# Learned estimates of DFT results for real and hypothetical materials

| compound | symmetry | theory | reflectance at a wavelength of 650 nm [%] |
|---|---|---|---|
| YNi4Zn8 | I4/mmm | ML-r2SCAN | 55 |